Estimates for ideal, clean interfaces

formula, functional, remark, result
Fm-3m Al(110) on I4/m Nb5Te4(110), ML-r2SCAN+rVV10, -, work of interfacial separation 0.83 J m-2
P4_12_12 SiO2 (101)/R-3m B (10-11) junction, ML-r2SCAN+rVV10, -, work of interfacial separation 2.56 J m-2
Pm-3m YAg (110)/Pm-3m SrTiO3 (100) junction, ML-r2SCAN+rVV10, this method failed a lab check: work of separation, work of interfacial separation 2.64 J m-2
Fm-3m Ir (111)/P4/mmm NbIr (110) junction, ML-r2SCAN+rVV10, -, work of interfacial separation 5.75 J m-2
Pnma Cs2S (100)/F-43m GaP (100) junction, ML-r2SCAN+rVV10, -, work of interfacial separation 0.76 J m-2
P-6m2 TaN (10-10)/R-3m Sr2NI (10-14) junction, ML-r2SCAN+rVV10, this method failed a lab check: work of separation, work of interfacial separation 0.73 J m-2
P63/mmc PdTe(0001) on P4/mmm MnPt(101), ML-r2SCAN+rVV10, -, work of interfacial separation 2.18 J m-2
P6_3/mmc ZrNi3 (0001)/Fd-3m YPt2 (111) junction, ML-r2SCAN+rVV10, -, work of interfacial separation 4.14 J m-2
I-42d AgAlTe2 (110)/P6_3/mmc WSe2 (0001) junction, ML-r2SCAN+rVV10, -, work of interfacial separation 0.21 J m-2
P6_3/mmc Zr (0001)/R-3m PdCoO2 (0001) junction, ML-r2SCAN+rVV10, -, work of interfacial separation 6.15 J m-2
Fm-3m TiN (100)/Cmcm LaRh (001) junction, ML-r2SCAN+rVV10, -, work of interfacial separation 1.57 J m-2
Cu (111)–TiAl-terminated Ti3AlC (111) (antiperovskite type) interface, ML-r2SCAN+rVV10, "this method has passed no lab check, and failed one on pairs that react", work of separation (WoS) 3.69 J m-2
Fd-3m YRh2(110) on I41md TaAs(001), ML-r2SCAN+rVV10, -, work of interfacial separation 4.47 J m-2
Fm-3m ScSb (100)/Pna2_1 MgGeN2 (100) junction, ML-r2SCAN+rVV10, this method failed a lab check: work of separation, work of interfacial separation 1.37 J m-2
P6/mmm HfB2(0001) on P-3m1 ZrTe2(0001), ML-r2SCAN+rVV10, -, work of interfacial separation 1.97 J m-2
P6/mmm SrPd5(0001) on Pm-3m NbRh3(110), ML-r2SCAN+rVV10, -, work of interfacial separation 4.45 J m-2